Estimates for ideal, clean interfaces

| compound | functional | remark | ideal work of separation [J m⁻²] |
|---|---|---|---|
| orthorhombic Sr2SnS4(100) grown on orthorhombic GeAsSe(001) | ML-predicted r2SCAN+rVV10 | - | 0.3 |
| P63/mmc PdTe(0001) on Fd-3m YRh2(100) | ML-predicted r2SCAN+rVV10 | - | 3.3 |
| orthorhombic Co2Si(101) grown on cubic TiRu(111) | ML-predicted r2SCAN+rVV10 | - | 4.7 |
| tetragonal Ti2N(110) grown on monoclinic TaSb2(10-1) | ML-predicted r2SCAN+rVV10 | - | 3 |
| tetragonal V8N(100) grown on hexagonal NiAs(10-11) | ML-predicted r2SCAN+rVV10 | - | 4.3 |
| tetragonal PdHg(111) grown on kesterite Cu2ZnGeTe4(001) | ML-predicted r2SCAN+rVV10 | this method failed a lab check: work of separation | 1.6 |
| hexagonal MoN(10-10) grown on cubic MgAl2O4(100) | ML-predicted r2SCAN+rVV10 | this method failed a lab check: work of separation | 2.8 |
| Fm-3m PaN(100) on P-3m1 Rb2PtC2(10-10) | ML-predicted r2SCAN+rVV10 | this method failed a lab check: work of separation | 0.5 |